Machine-learning estimates, not calculations

According to ML-predicted HSE06, the first-neighbour pair formed by P on the Hf sublattice and Ca on the Hf sublattice in monoclinic HfO2 (P21/c) (remark: shallow levels aren't counted) has a ε(-3/-5) measured down from the conduction band edge of 0.17 eV.